Within ML-r2SCAN+rVV10 with HSE06 band edges, a Sr(0001) contact on Ag₂MoO₄(111) (remark: this method failed a lab check) is found to have a Schottky barrier height for electrons of 0.97 eV.